Ba1 C12 Cs1 V3 (P4/nmm) was studied in ML-r2SCAN, where its Fermi-level density of states equals 0.216 per eV per atom.